ML estimates for possibly hypothetical materials (not calculations):

Task: estimate the ML-HSE06 result for Te2SO7 in Pmn21.
Answer: predicted electronic band gap 4.88 eV

Q: What does ML-evGW0 give for Na2VFeO5 (sodium vanadium iron oxide) in P1?
A: The predicted electronic band gap is 3.92 eV.

Q: What does ML-GW (G₀W₀@HSE06) give for Ag3SbSe4 in I-42m?
A: The predicted electronic band gap is 0.62 eV.

Q: What does ML-HSE06 give for Sc4HfN5 (scandium hafnium nitride) in R-3m?
A: The predicted electronic band gap is 0.00 eV.

Task: estimate the ML-HSE06 result for BaCr4S7 (barium chromium sulfide) in P21/c.
Answer: predicted electronic band gap 1.76 eV

Q: What does ML-HSE06 give for KSn3Te4 (potassium tin telluride) in Cmmm?
A: The predicted electronic band gap is 0.00 eV.

Task: estimate the ML-HSE06 result for Lu2(SO3)2(SO4) in C2/c.
Answer: predicted electronic band gap 6.16 eV

Task: estimate the ML-HSE06 result for Li5MgNi2ScIrO10 in C2.
Answer: predicted electronic band gap 1.59 eV

Q: What does ML-HSEsol give for Mg2P2O7 in Fd-3m?
A: The predicted electronic band gap is 6.21 eV.

Q: What does ML-DD-r2SCANH with spin-orbit coupling give for BaMg2Sn2Te4S2 in C2/m?
A: The predicted electronic band gap is 1.01 eV.

Q: What does ML-HSE06 give for ZnF2 (zinc fluoride) in Fm-3m?
A: The predicted electronic band gap is 6.28 eV.

Task: estimate the ML-HSE06 result for Li2AlBS4 in I-4.
Answer: predicted electronic band gap 3.98 eV

Q: What does ML-HSE06 give for Mg8Y15IrO32 (magnesium yttrium iridium oxide) in R-3m?
A: The predicted electronic band gap is 3.67 eV.

Task: estimate the ML-HSE06 result for LiPuMn2H8 in Pbam.
Answer: predicted electronic band gap 0.98 eV

Q: What does ML-HSE06 give for Ge14H18Cl2Br2O2 in P-1?
A: The predicted electronic band gap is 2.58 eV.

Q: What does ML-HSE06 give for CaSO4 in Pnma?
A: The predicted electronic band gap is 8.24 eV.

Q: What does ML-HSE06 give for LiHfON in Pca21?
A: The predicted electronic band gap is 4.02 eV.

Q: What does ML-evGW0 give for K4Na6U5B10O35 in R3m?
A: The predicted electronic band gap is 5.56 eV.

Task: estimate the ML-HSE06 result for Cr2Rh3Pt3 intermetallic in Pmmm.
Answer: predicted electronic band gap 0.00 eV

Task: estimate the ML-HSE06 result for Mg8MnSi7O24 in R-3c.
Answer: predicted electronic band gap 4.11 eV

Task: estimate the ML-HSE06 result for C9H10Cl2Br2 in P-1.
Answer: predicted electronic band gap 4.69 eV

Q: What does ML-HSE06 give for Cs3POSe3 in Cmc21?
A: The predicted electronic band gap is 3.09 eV.

Task: estimate the ML-HSE06 result for Ta3Nb21P8O16 in P6mm.
Answer: predicted electronic band gap 0.00 eV

Task: estimate the ML-HSE06 result for Hf13H13ClN2O5 in P21.
Answer: predicted electronic band gap 0.00 eV